Machine-learning estimates, not calculations

compound & theory & remark & work of separation [J/m^2] \\
\hline
NaCl(110)/hexagonal BN(0001) & surrogate r2SCAN+rVV10 & - & 0.23 \\
Os(0001) on Pb-ended PbTiO3(100) (tetragonal perovskite structure) & surrogate r2SCAN+rVV10 & this method failed a lab check: a work of adhesion's change between two substrates & 1.07 \\